Learned estimates of DFT results for materials that may not exist (not calculations).

We ran ML-r²SCAN+rVV10 on C₆H₆N₂O [P2₁/c, no. 14] and found that its G is 6.3 GPa.
When Ba3Co2MnO9 [C2] is calculated with ML-r²SCAN+U, the G is 58 GPa.